Machine-learning estimates, not calculations

crystal	space group	system	theory	remark	result
MgO	#225	Ca–O defect pair (Ca(Mg)–O(i))	ML-estimated DFT-HSE06	shallow levels aren't counted	(1+/0) donor level above the valence band 0.68 eV
tetragonal rutile SnO2	-	S–H defect pair (S(O)–H(i))	ML-predicted DFT-HSE06	shallow levels aren't counted	(3+/1+) transition level above the valence band 0.97 eV
C	#227	Sn–Ni defect pair (Sn(C)–Ni(i))	surrogate DFT-HSE06	shallow levels aren't counted	(0/1−) acceptor level above the valence band 4.18 eV
alpha-Al2O3	R-3c	La on Al's site next to Nb on Al's site	ML-estimated DFT-HSE06	shallow levels aren't counted	(1−/2−) double acceptor level above the valence band 7.58 eV
antiferrodistortive SrTiO3	-	Cd–P defect pair (Cd(Ti)–P(O))	ML-DFT-HSE06	shallow levels aren't counted	(5+/3+) transition level above the valence band 1.13 eV
tungstenite (WS2)	#194	vacancy–Ni defect pair (V(S)–Ni(i))	ML-estimated DFT-HSE06	shallow levels aren't counted	(1+/0) donor level above the valence band 0.25 eV
α-quartz SiO2	P3221	As on Si's site next to Sc on Si's site	ML-predicted DFT-HSE06	shallow levels aren't counted	(1+/0) donor level above the valence band 0.56 eV
HfO2	#29	Li–Ta defect pair (Li(Hf)–Ta(Hf))	estimated DFT-HSE06	shallow levels aren't counted	(3−/4−) transition level above the valence band 5.66 eV
monoclinic ZrO2	#14	As–Co defect pair (As(Zr)–Co(i))	ML-estimated DFT-HSE06	shallow levels aren't counted	(4+/3+) transition level above the valence band 1.1 eV
anatase TiO2	#141	Al–C defect pair (Al(Ti)–C(i))	surrogate DFT-HSE06	shallow levels aren't counted	(3+/1+) transition level above the valence band 3.07 eV
diamond cubic Si	Fd-3m	interstitial Li next to interstitial N	ML-DFT-HSE06	shallow levels aren't counted	(1+/0) donor level above the valence band 0.17 eV
molybdenite (MoS2)	#194	defect pair of a C-on-Mo substitution and the vanadium interstitial	ML-predicted DFT-HSE06	shallow levels aren't counted	(0/1−) acceptor level above the valence band 1.23 eV